{"compound": "monoclinic Ta₃WMoAs₄", "space_group": "Cm, no. 8", "method": "ML-DFT (r2SCAN)", "unscreened plasma frequency [eV]": 2.65}
{"compound": "monoclinic Y₁₂LuSc₃Mn₂Ag₁₅", "space_group": "Cm, no. 8", "method": "ML-DFT (r2SCAN)", "unscreened plasma frequency [eV]": 2.81}
{"compound": "triclinic Zr₄₈Al₇In₁₆Ga", "space_group": "P1̄, no. 2", "method": "ML-DFT (r2SCAN)", "unscreened plasma frequency [eV]": 1.69}
{"compound": "trigonal Mg₈Pt₂Sn", "space_group": "P312, no. 149", "method": "ML-DFT (r2SCAN)", "unscreened plasma frequency [eV]": 4.42}
{"compound": "trigonal ScZr₃C₂Te₂", "space_group": "P3m1, no. 156", "method": "ML-DFT (r2SCAN)", "unscreened plasma frequency [eV]": 3.17}
{"compound": "monoclinic Pd₃Rh₄Zn₂", "space_group": "C2/m, no. 12", "method": "ML-DFT (r2SCAN)", "unscreened plasma frequency [eV]": 3.47}
{"compound": "trigonal Si₄Ni₄Te₄PdPt", "space_group": "P31m, no. 157", "method": "ML-DFT (r2SCAN)", "unscreened plasma frequency [eV]": 4.18}
{"compound": "cubic Ti₆Ru₇Al₁₆", "space_group": "Fm3̄m, no. 225", "method": "ML-DFT (r2SCAN)", "unscreened plasma frequency [eV]": 2.17}